At the ML-HSE06 level, the (1 1 0) surface plane of NbON (niobium(V) oxynitride) (C2/m) (from the bulk band edges) shows a VBM depth below vacuum of 7.2 eV.